Output of a DFT surrogate for materials that may not exist.

When a-Ga57Mg25Sn18 is calculated with ML-r²SCAN with HSE06's shift (remark: a learned potential made the glass; this method failed a lab check), the predicted Tauc optical gap is 1.14 eV. When the (10-2) surface of monoclinic AlHf6N3 in #11 is calculated with ML-r2SCAN, the surface formation energy is 1.75 J/m^2.